Crystal & Space group & System & Method & Result \\
\hline
BaGa4Ni6Rh2 & P4/nmm & - & ML-r²SCAN & degree of spin polarization of the current 31 % \\
monoclinic Fe₂BMg & P2₁/m & - & ML-r²SCAN & hyperbolic spectral bandwidth Δ(ħω) 0.000 eV \\
K2GdPb4O10F & P21/m & - & ML-r²SCAN & estimated lowest direct bandgap 1.14 eV \\
tetragonal Zr₄RuCu & P4/mmm & - & ML-r²SCAN & luminous transmittance T_lum for a 10 nm thin film 17.9 % \\
Pd8In2Bi & I4/mmm & - & ML-r²SCAN & ε″ (interband, 5 eV) 5.75 \\
hexagonal RhCd₂ & P6/mmm & - & ML-r²SCAN & reflectance at 633 nm 50.7 % \\
monoclinic SrMg₁₁Pd & C2/m & neutral point defect V_Mg & ML-r²SCAN & change in net spin moment caused by a single vacancy 0.000 Bohr magnetons \\
triclinic C₁₈H₁₂F₄I₂Sr₂ & P-1 & - & ML-r2SCAN+rVV10 & Pugh's ratio B/G 2.45 \\
rhombohedral CsLuSe₂ & R-3m & - & ML-r2SCAN and r2SCAN+rVV10 & electronic polarizability 16.7 Å³ per formula unit \\
hexagonal TmHfN₂ & P6₃/mmc & - & ML-r²SCAN & ε2 at 633 nm 6.7 \\
Sc3RuIn2Ge3 & Amm2 & - & ML-r²SCAN & reflectance at the local minimum of the reflection spectrum 46.8 % \\
orthorhombic BeGa₂Fe₄Ge₃ & Cmcm & - & ML-r²SCAN & average volume per atom 13.4 Å3/atom \\
rhombohedral Ca₃SO₆ & R-3 & - & ML-r²SCAN & C44 54.6 GPa \\
trigonal Eu₃Nb₄In₄O₉ & P3₁21 & - & ML-r²SCAN & vibrational free energy F_vib at T = 600 K -108 meV atom⁻¹ \\
tetragonal Mn₃FeC₃ & I4/mmm & - & ML-r²SCAN & net magnetization 0.028 μB per atom \\
Zr5Co2Ge & I4/mcm & - & ML-r²SCAN & density of states at the Fermi level 0.86 per eV per atom \\